Q: What does ML-r²SCAN give for Ca₃GaIn₅Ni₃Rh (No. 8)?
A: The volume-normalised absorption cross-section of a small spherical particle in water over 400–700 nm is 20 μm²/μm³.

Q: What does ML-r²SCAN give for Y2GeO2 (I4/mmm)?
A: The volume-normalised absorption cross-section of a small spherical particle in water over 400–700 nm is 22 μm²/μm³.

Task: estimate the ML-r²SCAN result for Ge₃NbV (No. 194).
Answer: volume-normalised absorption cross-section of a small spherical particle in water over 400–700 nm 8.8 μm²/μm³

Q: What does ML-r²SCAN give for Al₂Nb₂Ni₁₈TiZr (No. 186)?
A: The volume-normalised absorption cross-section of a small spherical particle in water over 400–700 nm is 10 μm²/μm³.

Q: What does ML-r²SCAN give for Zr3O2 (R-3c)?
A: The volume-normalised absorption cross-section of a small spherical particle in water over 400–700 nm is 15 μm²/μm³.

Task: estimate the ML-r²SCAN result for CuScZn₄ (No. 216).
Answer: volume-normalised absorption cross-section of a small spherical particle in water over 400–700 nm 16 μm²/μm³

Task: estimate the ML-r²SCAN result for AlAsRhRu (No. 216).
Answer: volume-normalised absorption cross-section of a small spherical particle in water over 400–700 nm 13 μm²/μm³

Q: What does ML-r²SCAN give for AuLi₂Y₃ (No. 65)?
A: The volume-normalised absorption cross-section of a small spherical particle in water over 400–700 nm is 31 μm²/μm³.

Task: estimate the ML-r²SCAN result for Ag₅MoRh₄ (No. 123).
Answer: volume-normalised absorption cross-section of a small spherical particle in water over 400–700 nm 14 μm²/μm³

Task: estimate the ML-r²SCAN result for Al₄BIr (No. 141).
Answer: volume-normalised absorption cross-section of a small spherical particle in water over 400–700 nm 14 μm²/μm³

Task: estimate the ML-r²SCAN result for V13Nb3 (Amm2).
Answer: volume-normalised absorption cross-section of a small spherical particle in water over 400–700 nm 11 μm²/μm³

Q: What does ML-r²SCAN give for Au₈Ba₃Zn₃ (No. 12)?
A: The volume-normalised absorption cross-section of a small spherical particle in water over 400–700 nm is 23 μm²/μm³.

Q: What does ML-r²SCAN give for BiGaRh₂ (No. 187)?
A: The volume-normalised absorption cross-section of a small spherical particle in water over 400–700 nm is 19 μm²/μm³.

Q: What does ML-r²SCAN give for Au₆BaSr₂ (No. 22)?
A: The volume-normalised absorption cross-section of a small spherical particle in water over 400–700 nm is 25 μm²/μm³.

Task: estimate the ML-r²SCAN result for La2SmGe3 (P63/mmc).
Answer: volume-normalised absorption cross-section of a small spherical particle in water over 400–700 nm 14 μm²/μm³

Task: estimate the ML-r²SCAN result for In₉LaMg₂ (No. 123).
Answer: volume-normalised absorption cross-section of a small spherical particle in water over 400–700 nm 7.3 μm²/μm³